Machine-learning estimates, not calculations

* beta-Si3N4, 1NN complex of Al on the Si sublattice with Sc at a site normally held by Si: surrogate HSE06 binding energy (positive if they attract) (Al_Si(0) + Sc_Si(-1) → Al_Si–Sc_Si(-1)) 0.23 eV
* C (space group Fd-3m), substitutional Cd on the C site and substitutional Al on the C site on neighbouring sites: surrogate HSE06 binding energy, neutral complex from neutral partners 4.19 eV
* wurtzite AlN (space group P63mc), Ta substituting for Al next to As substituting for N: surrogate HSE06 binding energy (positive if they attract) (Fermi level at the valence band's top) -1.57 eV
* 4H-SiC, Ag on the C site paired with an extra, interstitial F atom: surrogate HSE06 binding energy of the pair in charge state +1 2.04 eV
* bulk 2H-WS2, B_W-H_i complex: ML-predicted HSE06 binding energy of the complex formed via B_W(-2) + H_i(+1) → B_W–H_i(-1) 2.07 eV
* baddeleyite-type HfO2, As on O's site next to W on Hf's site: ML-HSE06 binding energy (positive if they attract) (As_O(-1) + W_Hf(+1) → As_O–W_Hf(0)) 1.21 eV
* wurtzite GaN, Co_i defect next to the Ga interstitial: ML-estimated HSE06 complex binding energy with E_F at the conduction band's bottom 0.67 eV
* anatase TiO2, F on O's site next to Li on Ti's site: estimated HSE06 charge-conserving binding energy for F_O(+1) + Li_Ti(-3) → F_O–Li_Ti(-2) 0.66 eV